| Formula | Space group | Method | Absolute hydrostatic piezoelectric constant dh [pC/N] |
|---|---|---|---|
| LiMnInTe3 | Cm | ML-r2SCAN+rVV10 and PBEsol+U | 0.55 |